ML estimates for materials that may not exist (not first-principles results)

With ML-DFT-r2SCAN, we obtain for tetragonal LiYGaPN4 [I-4] a hole mass of 1.3 m_e.